Formula	Symmetry	System	Method	Result
hexagonal GaAl<sub>2</sub>Sb<sub>3</sub>	P6<sub>3</sub>mc	B<sub>i</sub>	ML-r2SCAN+rVV10, against HSE06's band edges	depth of the defect's deepest level from the nearer band edge 0.357 eV
P6<sub>4</sub>22 TaSi<sub>2</sub>(10-10)/Fm-3m TaN(100) interface	-	-	ML-r2SCAN+rVV10	shortest interfacial contact distance 2.02 Å
cubic GaAl<sub>3</sub>Sb<sub>4</sub>	P-43m	-	ML-r2SCAN+rVV10 and r2SCAN	largest squared electromechanical coupling factor for thickness-shear vibration 0.2 %
U2Tc	Cmcm	-	ML-r2SCAN	imaginary part of the dielectric constant due to interband transitions at 0.75 eV 96